At the ML-r2SCAN level, tetragonal K4Na2ErTlO6 (space group No. 141) (remark: 4f levels left out) shows an estimated band gap with spin-orbit coupling of 1.67 eV.

According to ML-r2SCAN+U, AgFe2W3O12 (space group P-1) has an estimated band gap with spin-orbit coupling of 0.72 eV.

At the ML-r2SCAN level, FeGeAu2 (space group I4/mmm) shows an estimated band gap with spin-orbit coupling of 0.00 eV.

At the ML-HSE06 level, tetragonal RbLaTe4 (space group No. 125) shows an estimated band gap with spin-orbit coupling of 0.87 eV.

At the ML-HSE06 level, trigonal CaAlGeCl7 (space group No. 143) shows an estimated band gap with spin-orbit coupling of 4.99 eV.

At the ML-HSE06 level, triclinic OLaSe2 (space group No. 1) shows an estimated band gap with spin-orbit coupling of 1.11 eV.

At the ML-r2SCAN+rVV10 level, Nd2OS2 (space group P4/nmm) (remark: 4f levels left out) shows an estimated band gap with spin-orbit coupling of 1.25 eV.

According to ML-r2SCAN, Sm5Ru4Pt6 (space group Pnnm) (remark: 4f levels left out) has an estimated band gap with spin-orbit coupling of 0.00 eV.